A machine-learned model estimated all of the following values to approximate the stated functional; they are not calculations or measurements. Some random noise has been added.

For a system consisting of Co at a site normally held by Si and Be on the Si sublattice on neighbouring sites in Si (remark: all defects neutral), the ML-estimated HSE06 pair binding energy is 0.6 eV.
At the ML-estimated HSE06 level, the neutral-pair binding energy for H at a site normally held by Ge adjacent to substitutional Au in germanium is 1.0 eV.
Entry for the complex formed when Li at an interstitial site joins the dopant-decorated vacancy SnV in silicon (remark: all defects neutral): ML-estimated HSE06 interstitial-to-cluster binding energy = about 1.2 eV.
Result for Zn at an interstitial site as a nearest neighbour of an interstitial S atom in silicon, ML-estimated HSE06 level, neutral-pair binding energy (positive when the pair is more stable than its separate neutral parts): 0.5 eV.
